ML-HSEsol gives Ga4SiTe4 [I-4] (remark: without LO-TO splitting) a top zone-centre optical mode of 398 1/cm. ML-r2SCAN+rVV10 predicts that a hexagonal Pd2Si(0001)/trigonal CaO2H2(0001) junction (remark: this method failed a lab check) has a work of separation (WoS) of 0.5 J/m². ML-HSE06 predicts that Rb2ThCl4F2 [C2/m] has a predicted E_gap of 6.4 eV. ML-r2SCAN predicts that the (112) surface plane of Eu2CuH6 [I4/mmm] has a workfunction of 2.5 eV. ML-r2SCAN predicts that Au3InGe [P21/m] has an ω_p of 5.5 eV. ML-r2SCAN+rVV10 predicts that Ru(0001)/1L-MoSSe (S side down) has an ideal work of separation (unrelaxed) of 1.7 J/m². ML-r2SCAN predicts that FeRu4Al3 [I4/mmm] has a shear modulus of 127 GPa. ML-r2SCAN with hybrid band edges predicts that a 1L-WSe2 channel with an amorphous Y0.7Ga0.3O1.5 dielectric (remark: a learned potential made the glass; this method failed a lab check) has a conduction-band offset ΔE_c (barrier for electrons) of 2.0 eV. ML-r2SCAN gives the (210) surface plane of MgNiRhAl [F-43m] a surface energy per unit area of 1.9 J/m². ML-HSE06 + spin-orbit coupling predicts that the interface of Al0.5Ga0.5As0.3125P0.6875 with Al0.25Ga0.75P0.0625Sb0.9375, coherently strained to (001)-oriented InP (remark: this method failed a lab check) has a conduction band lineup (Al0.25Ga0.75P0.0625Sb0.9375 measured from Al0.5Ga0.5As0.3125P0.6875) of 0.5 eV. ML-r2SCAN with HSE06 band edges gives the diamond(110)–Er3Si5 interface (remark: this method failed a lab check; 4f levels left out) a Schottky barrier Φ_n of 4.3 eV. ML-r2SCAN predicts that Al/Rh site exchange in Al3RhN [Pm-3m] (charge: 0) has a close anti-site pair energy of 2.2 eV. ML-r2SCAN+rVV10 gives the (010) surface plane of Rb2LiVS4 [Fddd] an ionization energy of 5.3 eV. ML-r2SCAN predicts that Ir2Si on SiGe(001) has an interface energy of 0.2 J/m². ML-r2SCAN gives amorphous SiO2/HfO2 with an oxide layer of 75% In and 25% Sr (remark: a learned potential made the glass; this method failed a lab check; the HfO2 is largely crystalline) a gate threshold voltage shift of -0.51 V. ML-r2SCAN+rVV10 with HSE06 band edges gives the interface between Al(001) and V2O5(001) (shcherbinaite structure) a Schottky barrier Φ_n of 0.3 eV. ML-r2SCAN gives the crystalline Ti3ZrN4/amorphous HfSiO4 interface, with 7 O/nm² at the interface (remark: a learned potential made the glass) a work of separation W_sep without relaxation of 3.2 J/m². ML-r2SCAN with HSE06 band edges predicts that the 4H-SiC(000-1)–TaNi2 interface (remark: this method failed a lab check) has a Schottky barrier Φ_n of 1.4 eV. an ML model of a learned potential gives a-Si0.44Al0.3Y0.26OxNy (N/(N+O) = 0.32) a ρ of 3.5 g/cm3. ML-r2SCAN+rVV10 with HSE06 band edges predicts that zinc at the gallium position in GaP [F-43m] (at the chemical potential limit most favorable to the defect) (remark: further charges may be stable) has a defect formation energy at mid-gap of -0.2 eV. ML-HSE06 + spin-orbit coupling predicts that the interface of GaSb0.75As0.25 with Al0.25Ga0.75As0.125Sb0.875, coherently strained to (001)-oriented InAs0.625P0.375 (remark: this method failed a lab check) has a valence band lineup (GaAs0.25Sb0.75 measured from Al0.25Ga0.75As0.125Sb0.875) of 0.0 eV. ML-r2SCAN with HSE06's shift gives amorphous B52Ti22Si20Al6 oxide (remark: a learned potential made the glass; this method failed a lab check) a predicted Tauc-plot optical bandgap of 4.7 eV. ML-HSE06 predicts that BaCaSn4O10 [Cmce] (remark: without LO-TO splitting) has a top zone-centre optical mode of 787 1/cm. ML-r2SCAN with HSE06's shift predicts that a-Ge45P10Se45 (remark: a learned potential made the glass; this method failed a lab check) has a predicted Tauc-plot optical bandgap of 0.8 eV.